# Learned estimates of DFT results

SrSmCuO$_3$ (Pnma, No. 62)
functional: ML-r²SCAN
electron DOS mass m$_{de}$: 2.20 m_0